Estimated by a model fitted to DFT

cubic Y2O3 in Ia-3, Ca on Y's site next to Lu on Y's site by surrogate HSE06 (remark: shallow levels aren't counted) -> transition level above valence band (0/-1) 0.71 eV
beta-Ga2O3 in C2/m, I on O's site next to interstitial Ga by surrogate HSE06 (remark: shallow levels aren't counted) -> transition level above valence band (+5/+4) 0 eV
hexagonal La2O3, gallium substituting for lanthanum next to a carbon interstitial defect (Ga_La–C_i) by ML-estimated HSE06 (remark: shallow levels aren't counted) -> transition level above valence band (+2/0) 3.16 eV
β-SiC, aluminum substituting for silicon next to a nitrogen interstitial defect (Al_Si–N_i) by estimated HSE06 (remark: shallow levels aren't counted) -> transition level above valence band (0/-1) 1.77 eV
rhombohedral LaAlO3, carbon substituting for aluminum next to iron substituting for lanthanum (C_Al–Fe_La) by ML-predicted HSE06 (remark: shallow levels aren't counted) -> transition level above valence band (0/-2) 4.54 eV
alpha-quartz SiO2 in P3_221, tin substituting for silicon next to tin substituting for silicon (Sn_Si–Sn_Si) by ML-HSE06 (remark: shallow levels aren't counted) -> transition level above valence band (-1/-2) 6.69 eV
α-GaN, fluorine substituting for nitrogen next to rhenium substituting for gallium (F_N–Re_Ga) by ML-HSE06 (remark: shallow levels aren't counted) -> transition level above valence band (+2/+1) 1.92 eV
monoclinic HfO2, niobium substituting for hafnium next to niobium substituting for hafnium (Nb_Hf–Nb_Hf) by estimated HSE06 (remark: shallow levels aren't counted) -> transition level above valence band (0/-1) 4.45 eV
β-Si3N4 in P6_3/m, hafnium substituting for silicon next to zirconium substituting for silicon (Hf_Si–Zr_Si) by estimated HSE06 (remark: shallow levels aren't counted) -> transition level above valence band (0/-1) 4.07 eV
tetragonal SrTiO3 in I4/mcm, carbon substituting for oxygen next to yttrium substituting for strontium (C_O–Y_Sr) by ML-estimated HSE06 (remark: shallow levels aren't counted) -> transition level above valence band (+1/-1) 2.69 eV
wurtzite AlN in P6_3mc, magnesium substituting for aluminum next to niobium substituting for aluminum (Mg_Al–Nb_Al) by estimated HSE06 (remark: shallow levels aren't counted) -> transition level above valence band (0/-1) 4.41 eV
rutile (TiO2), molybdenum substituting for titanium next to the titanium self-interstitial (Mo_Ti–Ti_i) by ML-predicted HSE06 (remark: shallow levels aren't counted) -> transition level above valence band (+6/+5) 2.12 eV
c-In2O3, molybdenum substituting for indium next to an oxygen vacancy (Mo_In–V_O) by ML-estimated HSE06 (remark: shallow levels aren't counted) -> transition level above valence band (+5/+4) 0.98 eV
rutile GeO2 in P42/mnm, S on O's site next to Sn on Ge's site by surrogate HSE06 (remark: shallow levels aren't counted) -> transition level above valence band (+2/0) 0.88 eV
C in Fd-3m, Mg on C's site next to interstitial Li by ML-estimated HSE06 (remark: shallow levels aren't counted) -> transition level above valence band (0/-1) 2.11 eV
zinc-blende CdTe in F-43m, carbon substituting for cadmium next to germanium substituting for cadmium (C_Cd–Ge_Cd) by ML-HSE06 (remark: shallow levels aren't counted) -> transition level above valence band (+2/0) 0.93 eV